Estimated by a model fitted to DFT

ML-estimated r2SCAN+rVV10 run on film of I4/mmm TaNi2(112) on Fm-3m LiF(100) (remark: this method failed a lab check: work of separation) finished: work per unit area to separate the interface into two free surfaces = 0.87 J m-2
ML-estimated r2SCAN+rVV10 run on film of P4_132 Mo3Al2C(100) on I-42d SiO2(001) (remark: this method failed a lab check: work of separation) finished: work per unit area to separate the interface into two free surfaces = 2.51 J m-2
ML-estimated r2SCAN+rVV10 run on film of Fm-3m LaH2(111) on P2/c YTaO4(010) (remark: this method failed a lab check: work of separation) finished: work per unit area to separate the interface into two free surfaces = 1.25 J m-2
ML-estimated r2SCAN+rVV10 run on film of P6_3/mmc Ti2AlN(0001) on Fm-3m Cu(110) finished: work per unit area to separate the interface into two free surfaces = 4.3 J m-2
ML-estimated r2SCAN+rVV10 run on film of Pm-3m ScAl3(110) on P6_3/mmc C(0001) finished: work per unit area to separate the interface into two free surfaces = 0.47 J m-2
ML-estimated r2SCAN+rVV10 run on film of P-3m1 Ta2C(0001) on Fm-3m ScB12(111) finished: work per unit area to separate the interface into two free surfaces = 8.16 J m-2
ML-estimated r2SCAN+rVV10 run on film of Cmcm ZrSi(010) on Fd-3m LuIr2(111) finished: work per unit area to separate the interface into two free surfaces = 4.23 J m-2
ML-estimated r2SCAN+rVV10 run on film of Fm-3m RbF(100) on P-43m Cu3VSe4(100) finished: work per unit area to separate the interface into two free surfaces = 0.6 J m-2
ML-estimated r2SCAN+rVV10 run on film of Pm-3m Ti3InN(100) on Pm-3m BaMoO3(100) finished: work per unit area to separate the interface into two free surfaces = 5 J m-2
ML-estimated r2SCAN+rVV10 run on P63/mmc NiAs(10-10) on P-3m1 MgI2(0001) (remark: this method failed a lab check: work of separation) finished: work per unit area to separate the interface into two free surfaces = 0.22 J m-2
ML-estimated r2SCAN+rVV10 run on film of P4/mcc TaTe4(100) on Cc Cu2GeSe3(010) (remark: this method failed a lab check: work of separation) finished: work per unit area to separate the interface into two free surfaces = 0.34 J m-2
ML-estimated r2SCAN+rVV10 run on film of R-3c IrF3(10-14) on P4_2/mnm RuIn3(101) finished: work per unit area to separate the interface into two free surfaces = 3.2 J m-2
ML-estimated r2SCAN+rVV10 run on R-3m KPrS2(10-14) on P4/nmm SmSF(001) finished: work per unit area to separate the interface into two free surfaces = 0.58 J m-2
ML-estimated r2SCAN+rVV10 run on film of I4/m Ti4O5(100) on C2 Ni5Ge3(100) finished: work per unit area to separate the interface into two free surfaces = 2.94 J m-2
ML-estimated r2SCAN+rVV10 run on film of Pm-3m LaPd3(111) on P-3m1 Sm2O2S(0001) (remark: this method failed a lab check: work of separation) finished: work per unit area to separate the interface into two free surfaces = 1.19 J m-2
ML-estimated r2SCAN+rVV10 run on film of P2_1/c XeF4(10-2) on Amm2 KNbO3(010) finished: work per unit area to separate the interface into two free surfaces = 1.55 J m-2
ML-estimated r2SCAN+rVV10 run on film of P6_3/mmc MoSe2(0001) on P6_3/mmc MgMoN2(10-12) finished: work per unit area to separate the interface into two free surfaces = 0.35 J m-2
ML-estimated r2SCAN+rVV10 run on Rh(111) on top of ruthenium diboride-type OsB2(210) (remark: this method has passed no lab check, and failed one on pairs that react) finished: reversible work per unit area to separate the interface into two free surfaces = 4.15 J m-2
ML-estimated r2SCAN+rVV10 run on film of Pm-3m ScPt3(110) on Im-3m W(100) finished: work per unit area to separate the interface into two free surfaces = 5.26 J m-2
ML-estimated r2SCAN+rVV10 run on film of P4/mbm V3B2(110) on Pnma LaScO3(001) (remark: this method failed a lab check: work of separation) finished: work per unit area to separate the interface into two free surfaces = 2.66 J m-2
ML-estimated r2SCAN+rVV10 run on film of I4/mmm Pt2Si(100) on Ibam Ba2ZnAs2(110) (remark: this method failed a lab check: work of separation) finished: work per unit area to separate the interface into two free surfaces = 1.5 J m-2
ML-estimated r2SCAN+rVV10 run on film of P4_2/mnm TaO2(110) on F-43m NdPdBi(100) (remark: this method failed a lab check: work of separation) finished: work per unit area to separate the interface into two free surfaces = 1.58 J m-2
ML-estimated r2SCAN+rVV10 run on film of P4_2/mnm TiO2(101) on Fm-3m Na2Se(111) finished: work per unit area to separate the interface into two free surfaces = 0.43 J m-2
ML-estimated r2SCAN+rVV10 run on film of Fm-3m Pd(110) on P-3m1 La2O2Se(0001) (remark: this method failed a lab check: work of separation) finished: work per unit area to separate the interface into two free surfaces = 1.51 J m-2
ML-estimated r2SCAN+rVV10 run on Fm-3m NbN(100) on R-3m HgIn(10-14) finished: work per unit area to separate the interface into two free surfaces = 1.26 J m-2
ML-estimated r2SCAN+rVV10 run on film of P4/mmm MnPt(110) on Fm-3m CaF2(110) (remark: this method failed a lab check: work of separation) finished: work per unit area to separate the interface into two free surfaces = 0.93 J m-2
ML-estimated r2SCAN+rVV10 run on film of C2/m Sr2Ru3O10(100) on Fm-3m SrCl2(111) (remark: this method failed a lab check: work of separation) finished: work per unit area to separate the interface into two free surfaces = 0.31 J m-2
ML-estimated r2SCAN+rVV10 run on film of P6_3/mmc Co(0001) on Pm-3m TbHg(110) finished: work per unit area to separate the interface into two free surfaces = 3.12 J m-2
ML-estimated r2SCAN+rVV10 run on Cmcm YSi(111) on Fd-3m Ge(111) (remark: this method failed a lab check: work of separation) finished: work per unit area to separate the interface into two free surfaces = 2.01 J m-2
ML-estimated r2SCAN+rVV10 run on film of F-43m BeTe(100) on Fm-3m NiO(100) finished: work per unit area to separate the interface into two free surfaces = 1.38 J m-2
ML-estimated r2SCAN+rVV10 run on film of Pmmn RuB2(001) on Fm-3m Co2MnSi(110) finished: work per unit area to separate the interface into two free surfaces = 3.47 J m-2
ML-estimated r2SCAN+rVV10 run on P63/mmc PtSb(10-10) on P4/mmm TiAlN2(110) [rock salt (100)] finished: work per unit area to separate the interface into two free surfaces = 0.99 J m-2